* a-Al-Mg-Y-O (cation ratio Al:Mg:Y = 66:26:8): ML-r²SCAN+rVV10 (remark: a learned potential made the glass) formation energy E_f -3.23 eV atom⁻¹